Estimated by a model fitted to DFT

compound; space group; system; method; remark; result
theta-aluminum oxide; -; (N_O + S_O) complex; ML-estimated DFT-HSE06; shallow levels aren't counted; transition level above valence band (+3/+2) 0.86 eV
Cu2O; Pn-3m; La on Cu's site next to interstitial H; ML-predicted DFT-HSE06; shallow levels aren't counted; transition level above valence band (+2/+1) 0.25 eV
beta-Si3N4; P63/m; In on Si's site next to Y on Si's site; ML-estimated DFT-HSE06; shallow levels aren't counted; transition level above valence band (+1/0) 0.14 eV
GaN (gallium nitride); -; (Re_Ga + Te_N) complex; ML-DFT-HSE06; shallow levels aren't counted; transition level above valence band (+1/0) 2.37 eV
C; Fd-3m; Al on C's site next to interstitial F; ML-estimated DFT-HSE06; shallow levels aren't counted; transition level above valence band (0/-1) 1.68 eV
Si (silicon); -; (Cr_i + Na_i) complex; estimated DFT-HSE06; shallow levels aren't counted; transition level above valence band (+2/+1) 0.66 eV
β-Ga2O3; C2/m; Ca on Ga's site next to a vacancy of Ga; ML-predicted DFT-HSE06; shallow levels aren't counted; transition level above valence band (+2/+1) 0.67 eV
anatase titanium dioxide; -; (W_Ti + Cl_i) complex; ML-predicted DFT-HSE06; shallow levels aren't counted; transition level above valence band (+3/+2) 2.55 eV